# ML estimates for possibly hypothetical materials

Crystal; Functional; Remark; Estimated electronic band gap taking tail states into account [eV]
amorphous Si40Ta34Y26 oxide; ML-DFT-r2SCAN; a learned potential made the glass; 4.0
Si0.72Sr0.21Y0.07O1.76 glass; ML-DFT-r2SCAN; a learned potential made the glass; 4.5